Surrogate-model predictions

estimated HSE06 run on α-Al2O3, C on Al's site next to interstitial Li finished: binding energy (Fermi level at the conduction band's bottom) = 4.29 eV
ML-estimated HSE06 run on WS2 [P63/mmc], diffusing Br interstitials, q = +1, bulk 2H finished: migration barrier = 0.78 eV